These calculated values have been blurred a little, so none is exact

{"compound": "monoclinic HfO2", "space_group": "P21/c", "system": "interstitial O next to W on the Hf sublattice", "method": "approximate HSE06", "remark": "W_Hf–O_i(-2) is lower with its parts further apart; the host may rearrange around W_Hf–O_i(-3)", "ε(-2/-3) referenced to the valence band edge [eV]": 4.55}